Neural-network predictions for materials that may not exist (not simulated directly):

Task: estimate the ML-r2SCAN+rVV10 result for the silver (111)/calcium titanate (100) (orthorhombic perovskite type) interface (remark: this method failed a lab check).
Answer: work of separation W_sep 0.71 J/m^2

Q: What does ML-r2SCAN+rVV10 give for the Pt₃Sn (111)/Mo-terminated strontium molybdate(IV) (001) (cubic perovskite type) interface (remark: this method failed a lab check)?
A: The work of separation W_sep is 1.98 J/m^2.

Task: estimate the ML-r2SCAN+rVV10 result for the ruthenium aluminide (110)/ditantalum silicide (101) (CuAl2 type) interface (remark: this method failed a lab check).
Answer: work of separation W_sep 4.48 J/m^2

Task: estimate the ML-r2SCAN+rVV10 result for the rhodium (111)/dimolybdenum nitride (101) (anti-anatase type) interface (remark: this method failed a lab check).
Answer: work of separation W_sep 4.04 J/m^2

Task: estimate the ML-r2SCAN+rVV10 result for the nickel (111)/beryllium oxide (112̄0) (wurtzite type) interface (remark: this method failed a lab check).
Answer: work of separation W_sep 0.94 J/m^2

Task: estimate the ML-r2SCAN+rVV10 result for the iridium (111)/molybdenum monocarbide (101̄1) (tungsten carbide type) interface (remark: this method failed a lab check).
Answer: work of separation W_sep 4.60 J/m^2

Q: What does ML-r2SCAN+rVV10 give for Tl(0001) on RuB2(110) (ruthenium diboride structure) (remark: this method failed a lab check)?
A: The work of separation W_sep is 1.60 J/m^2.

Q: What does ML-r2SCAN+rVV10 give for the iridium (111)/yttrium disilicate (110) (thortveitite type) interface (remark: this method failed a lab check)?
A: The work of separation W_sep is 1.14 J/m^2.